In place of calculations or measurements, all entries below give a machine-learned model's estimate of what the named method would yield. Some random noise has been added.

For Bi(0001)/calcium hexaboride-type LaB6(111) with a sheet density of 9.2e14 O atoms per cm² between film and substrate (remark: not checked against measurements), the relaxed separation energy per unit area at the ML-estimated r2SCAN level of theory is about 0.07 J/m2.
The table lists the ML-estimated r2SCAN work of adhesion (energy per area to part the interface into relaxed surfaces, leaving the impurity where the energy is lower) for Bi(0001) on FeB-type TiSi(210) with 4.8e14 Mg atoms per square centimetre trapped beneath the film (remark: not checked against measurements) as about 1.12 J/m2.
The ML-estimated r2SCAN value of the relaxed film-substrate work of separation for a film of Fe(110) on Sn-terminated 211 MAX-type Zr2SnC(0001) with 5.1e14 N atoms per square centimetre at the interface (remark: not checked against measurements) is 1.9 J/m2.
Question: For a layer of TiN(001) on a substrate of TiSi2(001) (C49 type) with Zr impurities at 8.4e14 cm⁻² sandwiched between them (remark: this method has passed no lab check, and failed one on pairs that react), what is the relaxed work of separation (impurity left on the energetically preferred surface) in ML-estimated r2SCAN+rVV10? Answer: about 2.5 J/m2.
Density functional theory with ML-estimated r2SCAN+rVV10 puts the relaxed film-substrate work of separation for the Bi(0001)/Mo-terminated cubic perovskite-type SrMoO3(001) interface after the addition of Cl impurities at 1.0e15 cm⁻² (remark: this method has passed no lab check, and failed one on pairs that react) at 1.08 J/m2.
With ML-estimated r2SCAN+rVV10, the relaxed work of separation (impurity left on the energetically preferred surface) for the CuZn(110)/rhombohedral MoB2-type MoB2(01-12) interface after the addition of N at a coverage of 0.22 ML (remark: this method has passed no lab check, and failed one on pairs that react) is 2.1 J/m2.
The ML-estimated r2SCAN+rVV10 functional places the relaxed adhesion energy (work per area to split the interface, minimized over which surface keeps the impurity) for CuAl2-type Ni2B(112) covered first with 8.5 atoms/nm² of N and then with Ag(111) (remark: this method has passed no lab check, and failed one on pairs that react) at 1.4 J/m2.
The ML-estimated r2SCAN functional places the work of separation (relaxed separated slabs minus the joined interface, per unit area, with the impurity on its preferred side) for a film of Pb(001) on Fe2P-type Pd2Si(10-11) with 3.5e14 Ti atoms per square centimetre at the interface (remark: not checked against measurements) at 1.6 J/m2.
Within the ML-estimated r2SCAN approximation, the interfacial work of separation (both surfaces relaxed, impurity retained by the one that binds it more strongly) for Al-terminated γ-LiAlO2-type LiAlO2(101) covered first with P at an areal density of 12.0 nm^-2 and then with Pd(111) (remark: not checked against measurements) takes the value 0.6 J/m2.
The table lists the ML-estimated r2SCAN+rVV10 work of separation for Ag(001) on Al-terminated 211 MAX-type Ti2AlN(0001) with 7.6 O atoms per square nanometre trapped beneath the film (remark: this method has passed no lab check, and failed one on pairs that react) as 1.2 J/m2.
